# ML estimates for materials that may not exist (not simulated directly)

[ML-DFT (r2SCAN)] W–Ti–Al metallic glass (80 at.% W, 10 at.% Ti and 10 at.% Al) (remark: a learned potential made the glass; the modulus is about 15% above a fully relaxed glass's): Young's modulus (Y) = 205 GPa
[ML-r²SCAN+rVV10] a-Al₀.₅₄La₀.₂₅Ti₀.₁₅Hf₀.₀₆O₁.₆₀₅ (remark: a learned potential made the glass): Young's modulus (Y) = 113 GPa
[ML-DFT (r2SCAN)] Bi₀.₆₁Fe₀.₃₉ metallic glass (remark: a learned potential made the glass; the modulus is about 15% above a fully relaxed glass's): Young's modulus (Y) = 39.7 GPa
[ML-r²SCAN+rVV10] amorphous Sb45Te37S18 (remark: a learned potential made the glass): Young's modulus (Y) = 21.0 GPa
[ML-DFT (r2SCAN)] Ni₀.₈₁W₀.₁₁Zr₀.₀₈ metallic glass (remark: a learned potential made the glass; the modulus is about 15% above a fully relaxed glass's): Young's modulus (Y) = 136 GPa
[ML-DFT (r2SCAN)] Co₀.₅₇Al₀.₃₇B₀.₀₆ metallic glass (remark: a learned potential made the glass; the modulus is about 15% above a fully relaxed glass's): Young's modulus (Y) = 158 GPa
[ML-r²SCAN+rVV10] a-P₀.₁₁Te₀.₂₅Se₀.₆₄ (remark: a learned potential made the glass): Young's modulus (Y) = 15.1 GPa
[ML-r²SCAN+rVV10] amorphous Ba93La7 oxide (remark: a learned potential made the glass): Young's modulus (Y) = 37.2 GPa
[ML-DFT (r2SCAN)] Co₀.₈₂Y₀.₀₂B₀.₁₆ metallic glass (remark: a learned potential made the glass; the modulus is about 15% above a fully relaxed glass's): Young's modulus (Y) = 163 GPa
[ML-r²SCAN+rVV10] a-Nb₀.₉₆La₀.₀₄O₂.₄₆ (remark: a learned potential made the glass): Young's modulus (Y) = 64 GPa
[ML-r²SCAN+rVV10] a-Si-H-N (39 at.% H and 11 at.% N, balance Si, ρ = 2.001 g/cm³) (remark: a learned potential made the glass): Young's modulus (Y) = 67 GPa
[ML-DFT (r2SCAN)] Zr₀.₅₇Nb₀.₂₄Ta₀.₁₉ metallic glass (remark: a learned potential made the glass; the modulus is about 15% above a fully relaxed glass's): Young's modulus (Y) = 73 GPa
[ML-r²SCAN+rVV10] a-Sn₀.₄₂Al₀.₃₄Ta₀.₂₄O₁.₉₅ (remark: a learned potential made the glass): Young's modulus (Y) = 130 GPa
[ML-r²SCAN+rVV10] a-Si₀.₃₆Al₀.₂₈Hf₀.₂₂Y₀.₁₄O₁.₇₉ (remark: a learned potential made the glass): Young's modulus (Y) = 105 GPa
[ML-r²SCAN+rVV10] amorphous Fe58Ti25Hf17 oxide (remark: a learned potential made the glass): Young's modulus (Y) = 115 GPa
[ML-r²SCAN+rVV10] a-Mg₀.₇P₀.₃O₁.₄₅ (remark: a learned potential made the glass): Young's modulus (Y) = 98 GPa
[ML-r²SCAN+rVV10] a-Ge₀.₀₉Te₀.₃₉S₀.₅₂ (remark: a learned potential made the glass): Young's modulus (Y) = 16.3 GPa
[ML-r²SCAN+rVV10] a-Hf₀.₈In₀.₂O₁.₉ (remark: a learned potential made the glass): Young's modulus (Y) = 141 GPa
[ML-r²SCAN+rVV10] a-CaTaOxNy (Ca:Ta = 75:25, O:N = 80:20) (remark: a learned potential made the glass): Young's modulus (Y) = 77 GPa
[ML-r²SCAN+rVV10] a-Si₀.₂₉As₀.₁Sb₀.₂₇Te₀.₃₄ (remark: a learned potential made the glass): Young's modulus (Y) = 29.0 GPa
[ML-r²SCAN+rVV10] a-Sn₀.₃₅Zn₀.₂₉In₀.₂₅Ge₀.₁₁O₁.₅₈₅ (remark: a learned potential made the glass): Young's modulus (Y) = 108 GPa
[ML-r²SCAN+rVV10] amorphous C38H20Ba36N6 at 2.230 g/cm³ (remark: a learned potential made the glass): Young's modulus (Y) = 46.3 GPa
[ML-DFT (r2SCAN)] amorphous Fe41B28Zr31 (remark: a learned potential made the glass; the modulus is about 15% above a fully relaxed glass's): Young's modulus (Y) = 140 GPa
[ML-r²SCAN+rVV10] amorphous B56La44 oxide (remark: a learned potential made the glass): Young's modulus (Y) = 70 GPa
[ML-r²SCAN+rVV10] a-CaGaZrOxNy (Ca:Ga:Zr = 53:32:15, O:N = 91:9) (remark: a learned potential made the glass): Young's modulus (Y) = 88 GPa
[ML-r²SCAN+rVV10] amorphous Al49Si22Zr19Ti10 oxide (remark: a learned potential made the glass): Young's modulus (Y) = 120 GPa
[ML-r²SCAN+rVV10] a-Hf₀.₇₄Zr₀.₁₉Ti₀.₀₇O₂ (remark: a learned potential made the glass): Young's modulus (Y) = 147 GPa
[ML-r²SCAN+rVV10] a-Hf₀.₄₁Si₀.₃₁Al₀.₂₈O₁.₈₆ (remark: a learned potential made the glass): Young's modulus (Y) = 115 GPa
[ML-r²SCAN+rVV10] a-Si–N (79 at.% Si and 21 at.% N, ρ = 2.525 g/cm³) (remark: a learned potential made the glass): Young's modulus (Y) = 141 GPa
[ML-DFT (r2SCAN)] Fe₀.₈₄W₀.₀₅B₀.₁₁ metallic glass (remark: a learned potential made the glass; the modulus is about 15% above a fully relaxed glass's): Young's modulus (Y) = 160 GPa
[ML-r²SCAN+rVV10] a-Ge₀.₁₈Si₀.₁₇Te₀.₀₉Se₀.₅₆ (remark: a learned potential made the glass): Young's modulus (Y) = 15.7 GPa
[ML-DFT (r2SCAN)] Co₀.₅₉Zr₀.₃₁Ta₀.₁ metallic glass (remark: a learned potential made the glass; the modulus is about 15% above a fully relaxed glass's): Young's modulus (Y) = 114 GPa